glassy yttrium aluminum hafnium zirconium oxynitride (Al/(Y+Al+Hf+Zr) = 0.1, Hf/(Y+Al+Hf+Zr) = 0.09, Zr/(Y+Al+Hf+Zr) = 0.08, N/(N+O) = 0.5) was studied in ML-DFT (r2SCAN) (remark: a learned potential made the glass), where its dielectric constant κ (static) equals 21.0.

CaHf(AsO3)2 (R-3, No. 148) (temperature: 300) was studied in ML-DFT (r2SCAN), where its direction-averaged phonon thermal conductivity of the isotopically pure crystal at 300 K from the Boltzmann transport equation with r2SCAN equals 3.9 W/m-K.

monolayer PtS2 on NiSi2(110) was studied in ML-r2SCAN+rVV10, where its unrelaxed interfacial cleavage energy equals 0.51 J/m2.

KTa0.75Nb0.25O3/Ba0.5Sr0.5Zr0.75Sn0.25O3 (substrate: Ba0.5Pb0.5Hf0.5Ti0.5O3(001)) was studied in an ML model of a dielectric-dependent hybrid+SOC (remark: this method failed a lab check), where its barrier height for holes going from KTa0.75Nb0.25O3 to Ba0.5Sr0.5Zr0.75Sn0.25O3 equals 0.52 eV.